formula, symmetry, case, functional, remark, result
monoclinic As₂Ca₁₂Mg₆S₉Sb₄, "C2/m, no. 12", -, ML-HSE06, -, estimated energy gap 1.5 eV
Ti2Nb3B6, Cmmm, (241) surface, ML-r²SCAN, -, specific surface energy 3.3 J m-2
tetragonal Cr₄La₃O₁₆Y, "P4̄m2, no. 115", -, ML-r2SCAN+U, -, modulus of rigidity (G) 40 GPa
β-Ga₂O₃(001) with an YRh₅ overlayer, -, -, ML-r2SCAN with HSE06 band edges, this method failed a lab check, electron barrier height 0.3 eV
1L-PtTe₂/PdTe₂, -, -, ML-r2SCAN+rVV10 with HSE06 band edges, this method failed a lab check, electron barrier height 0.7 eV
tetragonal CaMoO₄(112)/trigonal SiO₂(101̄0) junction, -, -, ML-r2SCAN+rVV10 with HSE06 band edges, -, valence band offset of the film with respect to the substrate 0.4 eV
I-42d MgGeAs2(100) on Cmc21 SrBi2Ta2O9(100), -, -, ML-r2SCAN+rVV10 with HSE06 band edges, -, valence band offset of the film with respect to the substrate 2.8 eV
trigonal AsGeO₆Sc, "P312, no. 149", "(112̄2) face, from the bulk band edges", ML-r²SCAN, -, VBM depth below vacuum 8.2 eV
orthorhombic Ga₂O, "Pca2₁, no. 29", -, ML-r²SCAN, -, bulk modulus B0 51 GPa
orthorhombic Ca₃Si₂Sr, "Pmc2₁, no. 26", -, ML-r²SCAN, -, low-frequency dielectric constant 26
monoclinic Na₄NbO₆Y, "C2, no. 5", -, ML-HSE06, -, low-frequency dielectric constant 15
orthorhombic O₉W₂Y₂, "Pbcn, no. 60", "nitrogen at the oxygen position (NO), in the growth that favours it most", ML-r2SCAN with HSE06 band edges, further charges may be stable, midgap formation energy 2.3 eV
BaZn6Al2, P4/mmm, -, ML-r²SCAN, -, modulus of rigidity (G) 31 GPa
tetragonal Co₂B(110) on top of δ-TaNi₃(001), -, -, ML-r2SCAN+rVV10, this method failed a lab check, separation work 4.9 J m-2
amorphous Ag53Pb47 oxide, -, -, ML-r²SCAN, a learned potential made the glass, zero-frequency dielectric constant 18
tetragonal Nb₄TaZr, "P4/mmm, no. 123", (103) face, ML-PBEsol, -, work function 4.5 eV